Estimates from a network trained on simulations for known or invented materials

| Formula | Symmetry | Method | Amorphous limit of the lattice thermal conductivity [W m-1 K-1] |
|---|---|---|---|
| Y8W11O46 | P2 | ML-r²SCAN+U | 0.768 |
| SrCo2F6 | P-31m, No. 162 | ML-r²SCAN+U | 0.95 |